Estimates for ideal, clean interfaces

HfIr3 (111)/trigonal germanium dioxide (10-10) junction | surrogate r2SCAN+rVV10 (remark: this method failed a lab check: work of separation) | work of separation: 3.59 J/m²